Estimates, from a fitted model

# ML-estimated heat of formation [eV atom⁻¹]; ML-estimated Debye temperature [kelvins]; ML-estimated average volume per atom [Å³]; ML-estimated melting point T_m [K]
FeZr, -0.19, 391, 16.30, 1805
PtNi$_2$In, -0.25, 262, 14.01, 1429
MgSr, -0.07, 230, 37.1, 922
SeS$_2$, 0.00, 164, 25.9, 401
TlTbS$_2$, -1.67, 209, 26.0, 1587
Be4GaAg, -0.05, 540, 10.65, 1328
Ag$_3$Se$_3$Bi, -0.20, 127, 24.1, 825
AgPb3, 0.03, 107, 26.6, 549
Ir$_4$Zr$_3$, -0.84, 245, 17.21, 2106
SbPd$_3$, -0.48, 213, 16.05, 1338
AlB2-type GdB$_2$, -0.66, 561, 12.42, 2332
Pb$_2$LiCl$_5$, -1.44, 164, 25.1, 723
Cd2C, 0.58, 291, 16.28, 963
F$_3$As, -2.19, 186, 16.48, 299
CuI$_2$ [R$\bar{3}$m, rhombohedral], -0.22, 131, 31.9, 650
Br$_3$CdLi [Pnma, orthorhombic], -1.36, 165, 26.2, 689